Surrogate-model predictions for real and hypothetical materials (not simulated directly).

TeO$_{2}$(101)/Al$_{3}$Sc(111) interface by ML-r2SCAN+rVV10 (remark: this method failed a lab check) → work of separation 2.84 J/m²